# Output of a DFT surrogate for possibly hypothetical materials

When Y₄Zn₃In in Im-3m is calculated with ML-r2SCAN, the estimated electronic band gap is 0.00 eV.

We ran ML-r2SCAN with HSE06's shift on amorphous (La₂O₃)₀.₃₈₉(ZrO₂)₀.₄₇₂(HfO₂)₀.₁₃₉ (remark: a learned potential made the glass; this method failed a lab check) and found that its estimated Tauc gap is 5.21 eV.

We ran ML-r2SCAN+U on Rb₄Ca₃F₁₂ in C2/m and found that its electron band mass is 11.9 m_0.

We ran ML-r2SCAN on BaYSi4N7 in Pbam and found that its hole effective mass is 1.95 m_0.

When an In₀.₆₂₅Ga₀.₃₇₅As/Hg₀.₆₈₇₅Zn₀.₃₁₂₅S₀.₃₇₅Te₀.₆₂₅ heterostructure, coherently strained to (001)-oriented GaAs is calculated with ML-HSE06 + spin-orbit coupling (remark: this method failed a lab check), the ΔE_c (Hg₀.₆₈₇₅Zn₀.₃₁₂₅S₀.₃₇₅Te₀.₆₂₅ relative to In₀.₆₂₅Ga₀.₃₇₅As) is -0.18 eV.

We ran an ML model of a dielectric-dependent hybrid + spin-orbit coupling on a BaZr₀.₅Ti₀.₅O₃/KTa₀.₂₅Sb₀.₇₅O₃ heterostructure, coherently strained to (001)-oriented KTaO₃ (remark: this method failed a lab check) and found that its ΔE_v (BaZr₀.₅Ti₀.₅O₃ relative to KTa₀.₂₅Sb₀.₇₅O₃) is 0.45 eV.

When RbTl2LaS3 in P21/m is calculated with ML-r2SCAN+rVV10, the bulk modulus B_0 is 24.6 GPa.

We ran ML-r2SCAN on the Ba₃Ta–a-HfO₂ interface (remark: a learned potential made the glass; this method failed a lab check) and found that its effective work function (EWF) is 3.25 eV.

We ran ML-r2SCAN with HSE06's shift on amorphous As₈Sb₁₉Se₇₃ (at.%) (remark: a learned potential made the glass; this method failed a lab check) and found that its estimated Tauc gap is 1.28 eV.

When the Re(0001)/KCl(110) interface is calculated with ML-r2SCAN+rVV10 with HSE06 band edges, the E_c − E_F at the interface is 2.49 eV.

When ordered InSe₀.₇₅S₀.₂₅ in Cm is calculated with ML-r2SCAN+rVV10, the estimated electronic band gap is 1.05 eV.

We ran ML-r2SCAN on La₂TaMn₃Ge₄ in P-4m2 and found that its plasma frequency ω_p is 1.40 eV.

We ran ML-r2SCAN+U on K6MnCo3Br6F11 in P31m (at 300 K) and found that its κ_L (isotopically pure) is 0.74 W/mK.

We ran ML-HSE06 on the point defect Oᵢ in Mg₃(AsO₄)₂ in P2₁/c (remark: further charges may be stable) and found that its (+/0) thermodynamic transition level above the valence band edge is 1.42 eV.

We ran ML-PBEsol on La₂Sc₁₄B₁₆H₄SN₅ in R3m and found that its electrical resistivity at 300 K is 26.2 μΩ·cm.

When TiSb in F-43m is calculated with ML-r2SCAN+rVV10, the average linear thermal expansivity at room temperature is 3.5 ppm/K.

We ran ML-r2SCAN+rVV10 on the point defect V(S)⁰ in Mn₇ZnSeS₇ in Amm2 (S-rich limit) and found that its ΔE_f is 3.95 eV.

We ran ML-r2SCAN+rVV10 on ML Bi₂Se₃/Ag(110) and found that its unrelaxed work of adhesion is 0.84 J m⁻².

We ran ML-r2SCAN with HSE06's shift on amorphous Ge18As14S68 (remark: a learned potential made the glass; this method failed a lab check) and found that its estimated Tauc gap is 2.43 eV.

When the point defect V(Al)⁰ in Al₂B₂₄C in Pnn2 (Al-rich limit) is calculated with ML-r2SCAN, the ΔE_f is 0.78 eV.

When monolayer MoSe2 on W(110) is calculated with ML-r2SCAN+rVV10 with HSE06 band edges (remark: this method failed a lab check), the E_c − E_F at the interface is 0.80 eV.

We ran ML-r2SCAN on Ba16Mg3Sn7Te14O19 in R3m (at 300 K) and found that its κ_L (isotopically pure) is 1.23 W/mK.

When Ca₃Pb(CO₃)₄ in R32 is calculated with ML-r2SCAN, the isotropic average of the lattice thermal conductivity tensor at room temperature without isotopic disorder (phonon Boltzmann equation, r2SCAN meta-GGA) is 1.06 W/mK.

When RhO₂ on top of diamond(110) is calculated with ML-r2SCAN, the interfacial energy per unit area (γ_int) is 3.06 J m⁻².